| formula | space group | theory | result |
|---|---|---|---|
| Gd2NiO4 | I4/mmm | ML-HSE | ε_inf 4.63 |
| monoclinic Zn4SiS6 | Cc | ML-HSE06, on the structure from r2SCANh | ε∞ (HSE06) 5.11 |
| tetragonal Y2O2Te | I4/mmm | ML-HSE | ε_inf 6.09 |
| orthorhombic Cu2Fe3La2Ba6O15 | Immm | ML-r2SCAN+U and HSE06 | ε_inf 4.65 |
| NiIn2SnO6 | P21/c | ML-HSE | ε_inf 4.36 |
| monoclinic PbCd2Ba3Se3O3 | Cc | ML-HSE | ε_inf 5.49 |
| NaPtAtO6 | P312 | ML-r2SCANh | ε_inf 5.26 |
| monoclinic InP6N11 | C2/m | ML-r²SCAN | ε∞ (r2SCAN) 4.74 |